Estimates, from a fitted model

Table. ML-estimated highest zone-centre phonon frequency [cm⁻¹].
Au2O2F3 is 743
Na2TcCl6 is 354
MoBr12Se2 (Fdd2) is 320
GeC (germanium carbide) is 772
CdAg6Cl8 is 217
Tm4Mn3Nd2S12 is 349
IYbO is 453
TlS5Au is 461
Ca0.91Eu0.09B6 is 1310
AgNaO2 is 564
CrCa2SrO6 is 850
Sn4Br7 (R-3m) is 160
ZnBa2TeO6 is 717
CoMnLa2H2O7 is 1722
AgScSe2 is 246
NiH8C2Se2N4Cl2 is 3456